Within ML-r²SCAN+rVV10, Tm2ZnS4 (space group Pnma) (at 300 K) is found to have a frequency at which the normalised accumulated lattice thermal conductivity reaches 50% of 33.6 cm^-1. Within ML-r²SCAN+rVV10, AgAl3As2S2 (space group P-4m2) (300 K) is found to have a frequency at which the normalised accumulated lattice thermal conductivity reaches 50% of 86.5 cm^-1. Within ML-r2SCAN meta-GGA, beta-YbBO3 (300 K) is found to have a frequency at which the normalised accumulated lattice thermal conductivity reaches 50% of 62.9 cm^-1. Within ML-r2SCAN meta-GGA, Y3O4I (space group P4/mmm) (300 K) is found to have a frequency at which the normalised accumulated lattice thermal conductivity reaches 50% of 116 cm^-1. Ac3GaO6 (space group Cmc21) (300 K) was studied in ML-r2SCAN meta-GGA, where its frequency at which the normalised accumulated lattice thermal conductivity reaches 50% equals 38.9 cm^-1. Be3Al8CoNi2O19 (space group P-1) (300 K) was studied in ML-r²SCAN+U, where its frequency at which the normalised accumulated lattice thermal conductivity reaches 50% equals 113 cm^-1. KTlMnO4 (space group Pnma) (300 K) was studied in ML-r²SCAN+U, where its frequency at which the normalised accumulated lattice thermal conductivity reaches 50% equals 47.6 cm^-1. NiW3O10 (space group P-1) (300 K) was studied in ML-r2SCAN meta-GGA, where its frequency at which the normalised accumulated lattice thermal conductivity reaches 50% equals 56.2 cm^-1. Within ML-r²SCAN+rVV10, BeGa4Sb5As (space group C2/m) (300 K) is found to have a frequency at which the normalised accumulated lattice thermal conductivity reaches 50% of 37.7 cm^-1. Ba2ZnZrS5 (space group Cmc21) (300 K) was studied in ML-r²SCAN+rVV10, where its frequency at which the normalised accumulated lattice thermal conductivity reaches 50% equals 39.0 cm^-1. Within ML-r2SCAN meta-GGA, Cu2SiNi2GeO8 (space group Pm) (300 K) is found to have a frequency at which the normalised accumulated lattice thermal conductivity reaches 50% of 57.3 cm^-1. Within ML-r²SCAN+rVV10, C24H38N8O8 (space group P-1) (at 300 K) is found to have a frequency at which the normalised accumulated lattice thermal conductivity reaches 50% of 51.6 cm^-1. KSrLiHf2SeS5 (space group P-1) (300 K) was studied in ML-r2SCAN meta-GGA, where its frequency at which the normalised accumulated lattice thermal conductivity reaches 50% equals 38.2 cm^-1. CaMg2Ga2N4 (space group Cm) (300 K) was studied in ML-r2SCAN meta-GGA, where its frequency at which the normalised accumulated lattice thermal conductivity reaches 50% equals 80.7 cm^-1. Ag2InBSe4 (space group I-4) (300 K) was studied in ML-r2SCAN meta-GGA, where its frequency at which the normalised accumulated lattice thermal conductivity reaches 50% equals 32.8 cm^-1. Ca3MgIn4Ag4Se12 (space group P21/c) (300 K) was studied in ML-r²SCAN+rVV10, where its frequency at which the normalised accumulated lattice thermal conductivity reaches 50% equals 30.8 cm^-1. Within ML-r2SCAN meta-GGA, C7H10AgN3O3 (space group P-1) (300 K) is found to have a frequency at which the normalised accumulated lattice thermal conductivity reaches 50% of 44.2 cm^-1. Sc2Te3 (space group R-3) (300 K) was studied in ML-r2SCAN meta-GGA, where its frequency at which the normalised accumulated lattice thermal conductivity reaches 50% equals 37.0 cm^-1. Zn2SiO4 (space group P-3m1) (300 K) was studied in ML-r2SCAN meta-GGA, where its frequency at which the normalised accumulated lattice thermal conductivity reaches 50% equals 58.8 cm^-1. Within ML-r2SCAN meta-GGA, NaYbSiO4 (space group Pnma) (300 K) is found to have a frequency at which the normalised accumulated lattice thermal conductivity reaches 50% of 57.3 cm^-1. Sr4P2Te (space group C2/m) (at 300 K) was studied in ML-r²SCAN+rVV10, where its frequency at which the normalised accumulated lattice thermal conductivity reaches 50% equals 37.6 cm^-1. Within ML-r²SCAN+U, BaCu2(PO4)2 (space group R-3) (300 K) is found to have a frequency at which the normalised accumulated lattice thermal conductivity reaches 50% of 56.0 cm^-1. Within ML-r2SCAN meta-GGA, K2CaP2O6 (space group R-3m) (300 K) is found to have a frequency at which the normalised accumulated lattice thermal conductivity reaches 50% of 77.5 cm^-1. BeFe2O4 (space group Pnma) (300 K) was studied in ML-r²SCAN+U, where its frequency at which the normalised accumulated lattice thermal conductivity reaches 50% equals 86.1 cm^-1. Within ML-r²SCAN+U+rVV10, AsOBr (space group Pmmn) (300 K) is found to have a frequency at which the normalised accumulated lattice thermal conductivity reaches 50% of 62.1 cm^-1. Within ML-r2SCAN meta-GGA, La4Nd5Bi6Cl5O20 (space group P21) (300 K) is found to have a frequency at which the normalised accumulated lattice thermal conductivity reaches 50% of 34.4 cm^-1. Within ML-r²SCAN+rVV10, CsTbSiS4 (space group P212121) (300 K) is found to have a frequency at which the normalised accumulated lattice thermal conductivity reaches 50% of 35.4 cm^-1. TmPdSb (space group F-43m) (300 K) was studied in ML-r2SCAN meta-GGA, where its frequency at which the normalised accumulated lattice thermal conductivity reaches 50% equals 61.1 cm^-1. Within ML-r2SCAN meta-GGA, Gd2Mg3NbH2O7 (space group Amm2) (300 K) is found to have a frequency at which the normalised accumulated lattice thermal conductivity reaches 50% of 63.7 cm^-1. Hf7Mg16ZrO32 (space group R3m) (300 K) was studied in ML-r2SCAN meta-GGA, where its frequency at which the normalised accumulated lattice thermal conductivity reaches 50% equals 58.6 cm^-1. Within ML-r²SCAN+rVV10, CsDySiS4 (space group P212121) (300 K) is found to have a frequency at which the normalised accumulated lattice thermal conductivity reaches 50% of 35.8 cm^-1. Within ML-r²SCAN+rVV10, Ti2Ga3Pb2Cl3O11 (space group R3m) (300 K) is found to have a frequency at which the normalised accumulated lattice thermal conductivity reaches 50% of 54.7 cm^-1.